Estimates, from a fitted model

For each compound: ML-estimated Debye temperature [kelvins]; ML-estimated shear modulus [gigapascals]; ML-estimated linear thermal expansion coefficient [10⁻⁶/K]
Mg4La3 232, 19, 14.8
Sn20Sr31 204, 19, 18.7
cubic Mn1.11Mg2.89 (space group #221) 398, 31, 20.4
CaNaAs 328, 28, 21.0
Co2CO 461, 74, 11.1
V2CeSr2N6 416, 57, 8.8
OsMgGd4 191, 26, 12.5
Nd2Re2O7 426, 78, 7.2